Estimates, from a fitted model

ML-estimated bandgap [eV]
Mg0.28Mn0.72GeN2, 2.71
As2MoCl0.3I1.7O11, 3.06
Zn2GeSnP4, 1.83
LiGeSb, 0.53
Fe2Nb0.01Sb1.99O5, 1.94
Sr0.03Eu2.97Mn4P4, 0.45
Al0.8Ga0.2CuO2, 3.20
K0.5Na0.5FeO2, 2.56
P4/mmm Bi1.4Sb0.6YO4Cl, 2.20
Nd4Se3S4, 1.67
Rb2Sn0.2Cd0.8Te2O6, 3.85
Cs0.99Rb0.01Lu2Ag3Se5, 1.77
Zn0.95Ga0.05P0.1S0.9, 2.95
CsCa0.99Tm0.01I3, 5.11
Ni0.8Cu0.2MoO4, 2.09
K2GeCoTeSe6, 1.44